A fitted model's guesses for known or invented materials (not calculations):

KNd(CO3)2 in R3, temperature: 300
functional: ML-DFT-r2SCAN
average lattice thermal conductivity κL at 300 K without isotope scattering (Boltzmann transport equation, r2SCAN): 1.1 W/mK

Cl₆Cs₂Te in No. 225, at a temperature of 300 K
functional: ML-r2SCAN+rVV10
monoisotopic lattice thermal conductivity: 0.6 W/mK

La₂O₅SrZn in No. 140, temperature: 300
functional: ML-DFT-r2SCAN
average lattice thermal conductivity κL at 300 K without isotope scattering (Boltzmann transport equation, r2SCAN): 2.2 W/mK

As₁₁Ge₇Si₃ in No. 55, at a temperature of 300 K
functional: ML-r2SCAN+rVV10
monoisotopic lattice thermal conductivity: 11 W/mK

F₂Hg₂Se₃Sn in No. 62
functional: ML-DFT-r2SCAN
average lattice thermal conductivity κL at 300 K without isotope scattering (Boltzmann transport equation, r2SCAN): 0.7 W/mK

NiO₄Se in No. 148, at a temperature of 300 K
functional: ML-DFT-r2SCAN
monoisotopic lattice thermal conductivity: 8 W/mK

SbSiTe₃ in No. 148, temperature: 300
functional: ML-r2SCAN+rVV10
average lattice thermal conductivity κL at 300 K without isotope scattering (Boltzmann transport equation, r2SCAN): 2.1 W/mK

GaN₅Zr₃ in No. 12
functional: ML-DFT-r2SCAN
average lattice thermal conductivity κL at 300 K without isotope scattering (Boltzmann transport equation, r2SCAN): 7 W/mK